## (HfO2)0.616(La2O3)0.163(TiO2)0.221 glass
ML-DFT-r2SCAN results
remark: a learned potential made the glass
static dielectric constant: 21.9

## Na3Th2HgS6 (space group C2/c)
ML-DFT-r2SCAN results
formation energy: -1.70 eV/atom

## crystalline Nb3Ru/a-ZrO2
ML-DFT-r2SCAN results
remark: a learned potential made the glass; this method failed a lab check
effective work function: 3.80 eV

## orthorhombic Sc2W3O12 (scandium tungsten oxide) (space group Pbcn), point defect Li_Sc
ML-DFT-HSE06 results
remark: further charges may be stable
transition level above valence band (+1/0): 0.84 eV

## Nb3Fe4Te10 (space group Pmm2), Fe and Nb on each other's sites, charge: 0
ML-r2SCAN+rVV10 results
energy to exchange two nearby atoms: 1.22 eV

## rhombohedral AsO6Pb2Sc (space group R-3)
ML-DFT-r2SCAN results
remark: without LO-TO splitting
highest zone-center phonon frequency: 733 cm-1

## P6_3/mmc Be(0001)/Pnma YScO3(001)
ML-r2SCAN+rVV10 with HSE06 band edges results
remark: this method failed a lab check
electron barrier: 2.38 eV

## hexagonal C2Mn4PZn (space group P-6m2), (11-21) surface
ML-RPBE results
adsorption energy of OOH by RPBE: 2.90 eV

## amorphous H51Si49 at 2.582 g/cm³
ML-DFT-r2SCAN results
remark: a learned potential made the glass
static dielectric constant: 14.5

## monoclinic K2La2Ta4O15 (potassium lanthanum tantalum oxide) (space group C2/m)
ML-DFT-r2SCAN results
electronic permittivity by r2SCAN: 4.03

## triclinic V4Co3Ag2O13 (vanadium cobalt silver oxide) (space group P-1)
ML-DFT-HSE06 results
electronic permittivity: 4.72

## Sc2(CN2)3 (space group R-3c), Mg on Sc's site
ML-DFT-HSE06 results
remark: further charges may be stable
transition level above valence band (0/-1): 0.56 eV

## amorphous Pb27As15Te58
ML-DFT-HSE06 results
remark: a learned potential made the glass
predicted gap without tail states: 1.36 eV

## Si3Ge–a-Hf0.8Al0.2O1.9 interface
ML-r2SCAN with hybrid band edges results
remark: a learned potential made the glass; this method failed a lab check
electron barrier: 1.89 eV

## rhombohedral Mg-Sn compound Mg3Sn4 (space group R-3m)
ML-DFT-r2SCAN results
bulk modulus: 48.1 GPa

## Nb3W/a-SiO2
ML-DFT-r2SCAN results
remark: a learned potential made the glass
unrelaxed work of separation: 2.31 J/m²

## ML MoTe2–a-Nb0.9Hf0.1O2.1N0.23 interface
ML-r2SCAN with hybrid band edges results
remark: a learned potential made the glass; this method failed a lab check
electron barrier: -0.27 eV

## Pt35GeS36 (space group Pmm2)
ML-DFT-r2SCAN results
mean lattice thermal conductivity with one isotope of each element at 300 K by the Boltzmann equation in r2SCAN: 28.6 W/(m K)

## orthorhombic GaAlO3 (gallium aluminum oxide) (space group Pna2_1), point defect N_O
ML-DFT-HSE06 results
remark: further charges may be stable
transition level above valence band (0/-1): 1.90 eV

## orthorhombic GePtSe (space group Pca2_1), point defect O_Se
ML-r2SCAN with HSE06 band edges results
remark: further charges may be stable
transition level above valence band (0/-1): 1.09 eV

## Al15Te64S21 glass (at.%)
ML-r2SCAN with HSE06's shift results
remark: a learned potential made the glass; this method failed a lab check
predicted Tauc gap: 0.65 eV

## hexagonal Li2Se2 (lithium selenide) (space group P6_3/mmc)
ML-DFT-r2SCAN results
formation energy: -0.99 eV/atom

## ZrMo2/GaAs(100) Schottky junction
ML-r2SCAN with HSE06 band edges results
remark: this method failed a lab check
electron barrier: 0.49 eV

## amorphous SiO2/HfO2 with an oxide layer of 75% B and 25% Ge
ML-DFT-r2SCAN results
remark: a learned potential made the glass; this method failed a lab check; the HfO2 is largely crystalline
threshold shift: -0.151 V